CaCd$_{2}$Sn (111) [P4/mmm, tetragonal] was studied in ML-r2SCAN, where its vacuum work function equals 3.6 eV.
Within ML-r2SCAN, ZrRu$_{5}$Al$_{4}$ [P4/mmm, tetragonal] is found to have a shear modulus μ of 106 GPa.
CsLiThO$_{3}$ (110) [Cmcm, orthorhombic] was studied in ML-r2SCAN, where its VBM depth below vacuum equals 3.4 eV.
Au$_{4}$BeCd$_{3}$ [I4/mmm, tetragonal] was studied in ML-r2SCAN, where its ρ(300 K) equals 9 uOhm cm.